Machine-learning estimates for real and hypothetical materials (not calculations):

When Dy₃NiB₂W₄O₂₅ [No. 2] is calculated with ML-r2SCAN+U, with HSE06's ε∞, the εs is 9.1.
We ran ML-DFT (r2SCAN) on Ba6Sr6Br19Cl5 [P3221] and found that its εs is 9.4.
We ran ML-r2SCAN and r2SCAN+rVV10 on Cu₃AgHgP₉ [No. 2] and found that its εs is 15.6.
We ran ML-r2SCAN, with HSE06's ε∞ on CsO3 [Imm2] and found that its εs is 5.11.
When ZrF4 [P42/m] is calculated with ML-DFT (r2SCAN), the εs is 10.9.
When CsNdTe2 [R-3m] is calculated with ML-r2SCAN and HSE06, the εs is 12.2.
We ran ML-DFT (r2SCAN) on ZnIn2SiO6 [R3] and found that its εs is 14.0.
We ran ML-DFT (r2SCAN) on Sn₂GeO₄ [No. 2] and found that its εs is 19.2.
We ran ML-r2SCAN, with HSE06's ε∞ on RbYBi₃SbO₉ [No. 164] and found that its εs is 19.5.
When Pa₃N₅ [No. 63] is calculated with ML-DFT (r2SCAN), the εs is 48.2.
When VWO₄ [No. 13] is calculated with ML-hybrid DFT (HSE06), the εs is 18.0.
When monoclinic AgO is calculated with ML-DFT (r2SCAN), the εs is 22.1.
When SrCa₅Sc₂Se₄S₅ [No. 5] is calculated with ML-r2SCAN and r2SCAN+rVV10, the εs is 13.6.
We ran ML-HSEsol on Ca₅Eu₂SnI₁₆ [No. 8] and found that its εs is 7.7.
We ran ML-DFT (r2SCAN) on CsZnPO₄ [No. 14] and found that its εs is 6.7.
When Li₂MgGeTe₄ [No. 82] is calculated with ML-r2SCAN and r2SCAN+rVV10, the εs is 8.5.
We ran ML-DFT (r2SCAN) on LaSr₂H₇ [No. 92] and found that its εs is 13.9.
When Ag2CuAsS4 [I-4] is calculated with ML-DFT (r2SCAN), the εs is 12.5.
When K₂Rb₂RuS₂O₂ [No. 12] is calculated with ML-r2SCAN and HSE06, the εs is 7.8.
We ran ML-r2SCAN and r2SCAN+rVV10 on K₂TeBr₂Cl₄ [No. 87] and found that its εs is 9.6.
We ran ML-r2SCAN+U and HSE06 on FrMnF3 [P-3] and found that its εs is 8.7.
When BiCrO₄ [No. 63] is calculated with ML-r2SCAN+U and HSE06, the εs is 24.2.
We ran ML-r2SCAN and r2SCAN+rVV10 on Ga₃AlTe₄ [No. 186] and found that its εs is 9.6.
When Li18Hf6Mo5N24 [Cm] is calculated with ML-DFT (r2SCAN), the εs is 18.7.